Machine-learning estimates, not calculations

1. film of hexagonal carbon (0001) on orthorhombic SrN₆ (113): ML-r²SCAN+rVV10 (remark: this method failed a lab check: work of separation) interface separation energy 0.25 J/m²
2. P6422 TaSi2(10-10) on P2/c MgWO4(010): ML-r²SCAN+rVV10 (remark: this method failed a lab check: work of separation) interface separation energy 1.19 J/m²
3. film of ε-Ni₃N (0001) on orthorhombic titanium digermanide (010): ML-r²SCAN+rVV10 interface separation energy 3.49 J/m²
4. film of cubic cadmium selenide (111)A on NaCl-type lithium iodide (111): ML-r²SCAN+rVV10 interface separation energy 0.58 J/m²
5. film of cubic scandium trialuminide (100) on cubic cobalt aluminide (110): ML-r²SCAN+rVV10 interface separation energy 3.58 J/m²
6. film of cubic MgPd (100) on face-centered cubic rhodium (111): ML-r²SCAN+rVV10 interface separation energy 3.45 J/m²
7. film of oP₁₀-CrB₄ (001) on α-Co₂Si (001): ML-r²SCAN+rVV10 interface separation energy 4.03 J/m²
8. film of zircon-type calcium chromate (100) on cubic cadmium selenide (110): ML-r²SCAN+rVV10 interface separation energy 0.52 J/m²
9. film of fluorite-type PtIn₂ (111) on rhombohedral RbLaO₂ (101̄4): ML-r²SCAN+rVV10 (remark: this method failed a lab check: work of separation) interface separation energy 0.76 J/m²
10. film of antifluorite diiridium phosphide (110) on cubic lead telluride (110): ML-r²SCAN+rVV10 (remark: this method failed a lab check: work of separation) interface separation energy 1.55 J/m²
11. P6422 TaSi2(10-10) on P63/mmc Mg(0001): ML-r²SCAN+rVV10 interface separation energy 1.97 J/m²
12. film of orthorhombic strontium carbonate (001) on monoclinic SrBiO₃ (011): ML-r²SCAN+rVV10 interface separation energy 1.13 J/m²